Surrogate-model predictions

formula, functional, remark, work of separation [J/m2]
Pm-3m Ti3AlC(100) with a Pnma Ir3Si4(100) overlayer, ML-predicted r²SCAN+rVV10, -, 3.2
Pm-3m Ni3Ge(100) on I4/m Ta4N5(001), ML-predicted r²SCAN+rVV10, -, 3.6
Cu3Au(111)/Na2O(111), ML-predicted r²SCAN+rVV10, this method failed a lab check: a work of adhesion's change between two substrates, 0.6
Im-3m Mo(100) with an I4/mcm Fe2B(211) overlayer, ML-predicted r²SCAN+rVV10, -, 5
P4_2/nmc ZrO2(100) with a Cmcm ZrGe2(010) overlayer, ML-predicted r²SCAN+rVV10, this method failed a lab check: work of separation, 1.5
Pnma PtSi(100) with an I4/m Nb4N5(100) overlayer, ML-predicted r²SCAN+rVV10, -, 2.3
P4_2/n Hf3Ge(100) with a Fm-3m Pt(100) overlayer, ML-predicted r²SCAN+rVV10, -, 6
I-42d AgGaTe2(103) on C2/m Ga4GeO8(001), ML-predicted r²SCAN+rVV10, -, 0.5
R-3m RbLuS2(10-14) with a Pm-3m NiAl(110) overlayer, ML-predicted r²SCAN+rVV10, this method failed a lab check: work of separation, 0.7
Fm-3m TaN(100) on Pm-3m ScAl3(111), ML-predicted r²SCAN+rVV10, -, 2.1
Fm-3m Cu(111) with a P6_3/mcm Hf5Ge3(10-11) overlayer, ML-predicted r²SCAN+rVV10, -, 3
Fd-3m HfW2(110) on P63/mmc Cd(0001), ML-predicted r²SCAN+rVV10, -, 2.7
Pmmn RuB2(100) with a P4_2/nmc Nb4O5(100) overlayer, ML-predicted r²SCAN+rVV10, -, 4.5
I-42d CuGaS2(110) with a Fd-3m LuIr2(110) overlayer, ML-predicted r²SCAN+rVV10, this method failed a lab check: work of separation, 2.4
Fm-3m ScSe(100) on Fm-3m PbS(100), ML-predicted r²SCAN+rVV10, this method failed a lab check: work of separation, 0.4
Fm-3m HfO2(111) with a P6/mmm YCo5(0001) overlayer, ML-predicted r²SCAN+rVV10, this method failed a lab check: work of separation, 1.4